Properties predicted by machine learning for known or invented materials.

InGaAs2 [I-42d], Sn on In's site by ML-r2SCAN+rVV10 with HSE06 band edges (remark: further charges may be stable) => ε(+1/0) − Ev 0.83 eV